Estimates only: a machine-learned model predicted what each named method would give, and no value below is a calculation or measurement. Some random noise has been added.

According to ML-estimated HSE, the E_b (neutral defects, positive if bound) for Cr at the Sn position adjacent to Ru at the Sn position in α-SnO equals about 1.18 eV.
The ML-estimated HSE E_bind (energy cost of separating the pair) for neutral defects for a pair made of a W dopant on a Si site and a Ge dopant on a Si site in 4H-silicon carbide is 0.45 eV.
The ML-estimated HSE data give the association energy (neutral defects, positive means attraction) for the complex formed by a bismuth-on-zinc substitution and a boron interstitial defect (Bi_Zn–B_i) in zinc selenide (ZnSe) as 1.7 eV.
The ML-estimated HSE prediction for the pair binding energy (neutral defects, positive = bound) of the v_S-Bi_W complex in 2H-WS2 (P63/mmc) is 1.6 eV.
According to ML-estimated HSE, the binding energy Eb (neutral defects, energy cost of separating the pair) for Se on the N site next to Ag on the Si site (SeN–AgSi) in β-silicon nitride (P63/m, #176) equals 6.1 eV.
In the case of the Nb_i-V_O associate in o-hafnium oxide (Pca21), the pairing energy (neutral pair from neutral constituents, energy cost of separating the pair) from ML-estimated HSE is about 1.74 eV.
In this work, the binding energy (positive if they attract) (between neutral defects) for the Hf–B complex (Hfᵢ–B_Zr) in zircon-type ZrSiO₄ at the ML-estimated HSE level is about 9.51 eV.
Result for the Al(Zn)–Co(i) center in cubic zinc selenide, ML-estimated HSE level, association energy for neutral defects (positive = bound): about 1.1 eV.
For a system consisting of a defect pair of ruthenium at an interstitial site and hafnium at an interstitial site in zinc blende GaP, the ML-estimated HSE binding energy of the complex (neutral pair from neutral constituents, positive = bound) is about 1.75 eV.
The value we adopt for the ML-estimated HSE binding energy (positive if they attract) (between neutral defects) of the chromium-hydrogen pair (Cr$_{\mathrm{i}}$–H$_{\mathrm{N}}$) in gallium(III) nitride is 3.2 eV.
The Eb for neutral pair from neutral constituents (energy cost of separating the pair) for Re on In's site next to interstitial S in bixbyite In2O3 (Ia-3), according to ML-estimated HSE, is about 1.5 eV.
